Calculated results with some random noise added

monoclinic HfO2 [P21/c], S on O's site next to interstitial O
functional: approximate HSE06
remark: S_O–O_i(0) has rearranged away from the named sites
(2-/0) level relative to the valence band maximum: 3.12 eV